Output of a DFT surrogate for known or invented materials (not simulated directly).

crystal, space group, functional, remark, minimum phonon thermal conductivity [W m-1 K-1]
monoclinic Lu₄Ga₄Ag₂Sn₂Rh₃, "C2/m, no. 12", ML-r²SCAN, "probably metallic, and in good metals electrons carry most of the heat", 0.662